Estimates, from a fitted model

Columns: ML-estimated resistivity ρ [microhm-centimetres]; ML-estimated formation enthalpy [eV/atom]; ML-estimated melting temperature T_m [K]
Zr2N 48.5 -1.41 2592
Ta0.9Mo0.1 23.3 -0.05 2918
Zr2Cu3Ir 81 -0.41 1477
PrO2Rh2C (I4/mmm) 118 -1.56 1668
Rh2Mo3C 84 -0.13 1856
LaRhAl 81 -0.82 1465
BaCo2Sb9 94 -0.29 1088
TaCoPO 166 -1.45 1838
Ni3Bi2 (P-3m1) 67 -0.02 1028
NaOs2O6 262 -1.22 1446
SmCrB4 96 -0.65 2408
Y3Sc4Ge4 118 -0.93 2175
In6Pt 25.7 -0.27 636
BPt2 20.1 -0.21 1526
Mn3Ru 83 -0.12 1576
Sr2Tl3Au9Sb7 72 -0.31 928
YRu2B2C 61 -0.50 2112
Ba3Co4Sb13 98 -0.43 1187
CrNiGe0.95Si0.05 300 -0.26 1311
Hf3Hg 60 -0.19 1909
Tl2Rh3 78 -0.02 1360
Lu2Pd3Br4 52 -1.33 1164
Co3O 78 -0.46 1434
RbCo2Sn9 71 -0.16 804
Hf0.21Zr0.79 47.9 -0.06 1888
HfFe 17.3 -0.29 2116
CoCMo 78 -0.09 1843
ZrHfInN 44.7 -1.17 2204
DyNi3Ge 98 -0.59 1530
SmAuAl3 24.5 -0.65 1590
LiB2 24.5 -0.23 1700
La0.05Mn0.95Be12 31.6 -0.09 1722